Machine-learning estimates, not calculations

| Crystal | Theory | Remark | Work of separation [J/m²] |
|---|---|---|---|
| orthorhombic CuSe2(010)/tetragonal Zr3GeO8(101) | surrogate r2SCAN+rVV10 | this method failed a lab check: work of separation | 0.59 |
| β-Co(111)/face-centered cubic Al(100) | surrogate r2SCAN+rVV10 | - | 3.75 |